Properties predicted by machine learning for materials that may not exist (not calculations).

Task: estimate the ML-r²SCAN+rVV10 with HSE06 band edges result for Cu(001)/SrF₂(110).
Answer: n-type SBH 3.85 eV

Q: What does ML-r²SCAN+rVV10 with HSE06 band edges give for Sn(100) on ZrO2(001) (baddeleyite structure)?
A: The n-type SBH is 1.15 eV.